Calculated results with some random noise added

| compound | symmetry | system | method | remark | result |
|---|---|---|---|---|---|
| sapphire (Al₂O₃) | - | defect pair of H in an interstitial position and H in an interstitial position (Hᵢ–Hᵢ) | approximate HSE | - | association energy (> 0 is attractive) for Hᵢ¹⁺ + Hᵢ¹⁺ ⇌ (Hᵢ–Hᵢ)²⁺ 0.47 eV |
| HfO2 | Pca21 | Fe migration by the interstitial mechanism, polar orthorhombic, charge +3, unpaired electrons: 1 | approximate r²SCAN | If the spin changes on the way, to 5 unpaired electrons, the barrier in r2SCAN could be as low as 2.20 eV; If the spin changes on the way, to 5 unpaired electrons, the barrier in HSE06 could be as low as 2.04 eV; If the spin changes on the way, to 3 unpaired electrons, the barrier in r2SCAN in the smaller cell could be as low as 2.30 eV | ΔEm ([0 0 1] direction) 3.59 eV |
| tetragonal Hf1 O4 Si1 | I4₁/amd | defect pair of a B dopant on a Si site and a Si antisite on the Hf site (B_Si–Si_Hf) | approximate HSE | the host may rearrange around B_Si–Si_Hf(+2); the host may rearrange around Si_Hf(+2) | association energy (> 0 is attractive) for EF at the VBM 0.64 eV |
| wurtzite AlN | - | defect pair of a Ca dopant on an Al site and a Mg dopant on an Al site (Ca_Al–Mg_Al) | approximate HSE | - | association energy (> 0 is attractive) for Ca_Al¹⁺ + Mg_Al⁰ ⇌ (Ca_Al–Mg_Al)¹⁺ 0.34 eV |
| SiC | F-43m | Cl migration by the interstitial mechanism, 3C, charge -1 | approximate r²SCAN | At the lowest form or the saddle a carrier is only weakly bound, and spreads over much of the supercell | 3D migration barrier 1.61 eV |
| alpha-quartz SiO2 | P3221 | S on O's site next to interstitial H | approximate HSE | - | association energy (> 0 is attractive) for neutral pair from neutral constituents 0.65 eV |
| hexagonal BN | - | Alᵢ diffusion, q=+1 | approximate r²SCAN | - | (0 0 1) in-plane migration barrier 0.22 eV |
| HfZrO4 | Pc | Mg on Hf's site next to a vacancy of O, an ordered alloy | approximate HSE | the host may rearrange around Mg_Hf–v_O(+2); a lower state of Mg_Hf–v_O(+2) may be missing; the host may rearrange around Mg_Hf(0) | association energy (> 0 is attractive) for Mg_Hf⁰ + Vac_O²⁺ ⇌ (Mg_Hf–Vac_O)²⁺ 1.25 eV |